Co6LaGe6 (space group P6/mmm) (room temperature) — ML-estimated lattice constant a: 4.127 Angstrom